Machine-learning estimates, not calculations

AgMg(110) on Ta3N5(011) (pseudobrookite structure) / ML-estimated r²SCAN+rVV10 (remark: this method failed its lab check) / interfacial work of separation 1.13 J/m²
Fm-3m LaMg3(111) on Im-3m Li(110) / ML-estimated r²SCAN+rVV10 / interfacial work of separation 1.21 J/m²
V3B2(201) covered by LaCu2(10-11) / ML-estimated r²SCAN+rVV10 / interfacial work of separation 3.16 J/m²
BaF2(111) covered by MgPd(111) / ML-estimated r²SCAN+rVV10 (remark: this method failed a lab check: work of separation) / interfacial work of separation 1.11 J/m²
bcc W(111) covered by TbZn(110) / ML-estimated r²SCAN+rVV10 / interfacial work of separation 3.67 J/m²
RbAlF4(001) covered by CaNb2O6(010) / ML-estimated r²SCAN+rVV10 / interfacial work of separation 0.19 J/m²
Ru(10-10) covered by Ca(100) / ML-estimated r²SCAN+rVV10 / interfacial work of separation 2.63 J/m²
4H SiC(0001)A covered by MnPS3(001) / ML-estimated r²SCAN+rVV10 / interfacial work of separation 1.58 J/m²
CaF2(110) covered by ScB2(10-11) / ML-estimated r²SCAN+rVV10 (remark: this method failed a lab check: work of separation) / interfacial work of separation 0.82 J/m²
I4/mcm SrS2(001) on Fd-3m ZnCr2O4(100) / ML-estimated r²SCAN+rVV10 / interfacial work of separation 2.14 J/m²
Ag2O(110) covered by Sn(100) / ML-estimated r²SCAN+rVV10 (remark: this method failed a lab check: work of separation) / interfacial work of separation 1.82 J/m²
SrTe(100) covered by Ca3BiN(100) / ML-estimated r²SCAN+rVV10 / interfacial work of separation 0.89 J/m²
MoN(11-20) covered by Pt2B(10-10) / ML-estimated r²SCAN+rVV10 / interfacial work of separation 3.82 J/m²
LaScO3(100) covered by BiInO3(100) / ML-estimated r²SCAN+rVV10 / interfacial work of separation 2.56 J/m²
V3Sb(100) covered by Ni3B(001) / ML-estimated r²SCAN+rVV10 / interfacial work of separation 4.66 J/m²
Cmcm ScGe(001) on Cmcm ZrSi2(010) / ML-estimated r²SCAN+rVV10 / interfacial work of separation 2.75 J/m²
AgMg(110) on a V-terminated V2AlC(0001) (211 MAX type) substrate / ML-estimated r²SCAN+rVV10 (remark: this method has passed no lab check, and failed one on pairs that react) / interfacial work of separation 3.31 J/m²
Re(0001) on a Mo2N(100) (anti-anatase type) substrate / ML-estimated r²SCAN+rVV10 (remark: this method has passed no lab check, and failed one on pairs that react) / interfacial work of separation 4.09 J/m²
Ag2GeS3(100) covered by PdCoO2(01-12) / ML-estimated r²SCAN+rVV10 (remark: this method failed a lab check: work of separation) / interfacial work of separation 0.74 J/m²
Fm-3m TiC(100) on Fm-3m Au(111) / ML-estimated r²SCAN+rVV10 / interfacial work of separation 1.65 J/m²
P63/mmc Ru(10-10) on Pnma PtSi(011) / ML-estimated r²SCAN+rVV10 / interfacial work of separation 3.8 J/m²
Fm-3m Al(100) on I-4 Zr3Te(100) / ML-estimated r²SCAN+rVV10 / interfacial work of separation 2.66 J/m²
Si2N2O(100) covered by BaMg2Bi2(0001) / ML-estimated r²SCAN+rVV10 / interfacial work of separation 1.77 J/m²
SrO(100) covered by XeF2(101) / ML-estimated r²SCAN+rVV10 / interfacial work of separation 0.48 J/m²